Machine-learning estimates, not calculations

Within ML-hybrid DFT (HSE06), the C–Li complex (C<sub>Hf</sub>–Li<sub>Hf</sub>) in HZO [Pc] (ordered mixed crystal) (remark: shallow levels aren't counted) is found to have a trap level E<sub>t</sub> − E<sub>v</sub> (-5/-7) of 5.48 eV.
The Be–Cu complex (Be<sub>i</sub>–Cu<sub>i</sub>) in argutite (germanium dioxide) was studied in ML-predicted hybrid DFT (HSE06), where its pair binding energy for E<sub>F</sub> at the VBM (positive = bound) equals -1.27 eV.
The Sc–Ti complex (Sc<sub>Zn</sub>–Ti<sub>Zn</sub>) in IGZO [P2/m] (ordered mixed crystal) was studied in surrogate hybrid DFT (HSE06), where its pair binding energy for E<sub>F</sub> at the CBM (positive = bound) equals -0.5 eV.
The Lu–Nb complex (Lu<sub>Mg</sub>–Nb<sub>Mg</sub>) in rock-salt magnesium oxide was studied in estimated hybrid DFT (HSE06) (remark: shallow levels aren't counted), where its trap level E<sub>t</sub> − E<sub>v</sub> (+3/+2) equals 3.2 eV.
Within estimated DFT (r2SCAN), diffusion of interstitial Br in rhombohedral lithium tantalate (q=-1) is found to have a migration barrier of 1.11 eV.
The In–Y complex (In<sub>Sn</sub>–Y<sub>Sn</sub>) in romarchite (tin monoxide) was studied in surrogate hybrid DFT (HSE06), where its pair binding energy for In<sub>Sn</sub><sup>-1</sup> + Y<sub>Sn</sub><sup>+1</sup> ⇌ (In<sub>Sn</sub>–Y<sub>Sn</sub>)<sup>0</sup> (positive = bound) equals 0.24 eV.
The Sc–Se complex (Sc<sub>W</sub>–Se<sub>i</sub>) in 2H-tungsten diselenide was studied in ML-predicted hybrid DFT (HSE06) (remark: shallow levels aren't counted), where its trap level E<sub>t</sub> − E<sub>v</sub> (-1/-2) equals 0.68 eV.
Diffusion of interstitial Ti in wurtzite beryllium oxide (q=+2) was studied in ML-predicted hybrid DFT (HSE06), where its migration barrier equals 1.51 eV.